Surrogate-model predictions

{"formula": "P213 PtAl(100)/P42/n Zr3Ge(100) interface", "xc": "ML-estimated r2SCAN+rVV10", "work of separation [J/m²]": 3.11}